These calculated values have been blurred a little, so none is exact

At the approximate HSE06 level, Nb on Hf's site next to interstitial N in monoclinic HfO2 (remark: Nb_Hf–N_i can rearrange into a lower defect; N_i(-3) can rearrange into a lower defect; the host may rearrange around N_i(-3); N_i can rearrange into a lower defect) shows an energy gain upon Nb_Hf(-1) + N_i(-3) → Nb_Hf–N_i(-4) of -0.13 eV.
At the approximate HSE06 level, the 1NN complex of Mg at a site normally held by Zr with one Sc atom in place of a host Zr atom in monoclinic ZrO2 (remark: the host may rearrange around Mg_Zr–Sc_Zr(0); the host may rearrange around Mg_Zr(+2); the host may rearrange around Sc_Zr(+1)) shows an equilibrium binding energy at the host's own trapped hole's level of -0.07 eV.
At the approximate HSE06 level, La on Ca's site next to O on F's site in CaF2 (Fm-3m) shows a binding energy associated with La_Ca(+1) + O_F(-1) → La_Ca–O_F(0) of 1.19 eV.
According to approximate HSE06, one N atom in an interstitial position with the Sc_Al substitutional defect as its nearest neighbour in wurtzite AlN has a fixed-charge binding energy (q = +1) of 0.53 eV.
According to approximate HSE06, Sb occupying one Si site next to S occupying one Si site in silicon has a complex binding energy, S_Si(0) + Sb_Si(+1) + e⁻ → S_Si–Sb_Si(0) of 0.79 eV.
According to approximate HSE06, Al on Ga's site next to interstitial Ga in β-Ga2O3 has a pair binding energy for a Fermi level at the conduction band's bottom of -0.32 eV.
At the approximate HSE06 level, the Cl_Te-N_Te pair in sphalerite ZnTe shows a binding energy (positive if they attract) (Cl_Te(+1) + N_Te(-1) → Cl_Te–N_Te(0)) of 0.84 eV.
According to approximate HSE06, the nearest-neighbour pair of a single In atom replacing Ga and S occupying one As site in cubic GaAs has a charge-neutral pair binding energy of 0.54 eV.
According to approximate HSE06, Sn in place of one In atom beside Mg on the In site in c-In2O3 has a binding energy (positive if they attract) (between neutral defects) of 2.62 eV.
According to approximate HSE06, substitutional titanium on the aluminum sublattice beside substitutional lanthanum on the aluminum sublattice in sapphire (Al2O3) has an equilibrium binding energy at the valence band's top of -0.36 eV.
According to approximate HSE06, the P_N-N_i pair in wurtzite GaN (P63mc) (remark: P_N–N_i(+3) has rearranged away from the named sites) has an energy lowering upon pairing, P_N(+1) + N_i(+2) → P_N–N_i(+3) of 2.69 eV.
According to approximate HSE06, interstitial H beside N substituting for O in rhombohedral perovskite LaAlO3 has a charge-conserving binding energy for N_O(-1) + H_i(+1) → N_O–H_i(0) of 1.49 eV.